Estimates, from a fitted model

Columns: ML-estimated atomic volume [Å³]; ML-estimated formation enthalpy per atom [eV/atom]; ML-estimated melting point T_m [K]; ML-estimated Debye θ [kelvins]
AlHNBr: 16.46 -1.12 810 295
NaCrC2O6: 10.44 -1.88 1200 546
C2/c CeGe2O6: 13.23 -2.51 1500 414
Gd$_2$Se$_2$S: 25.0 -2.23 1800 241
NaLaS$_2$O$_6$: 13.79 -2.29 1100 355
monoclinic SrAl$_2$S$_4$ (P2$_1$/c, No. 14): 23.3 -1.74 1500 334
Na$_2$V$_2$CoS$_6$Cl$_2$: 21.6 -1.10 900 239
Ho$_3$Bi$_5$O$_{12}$: 15.83 -2.26 1500 284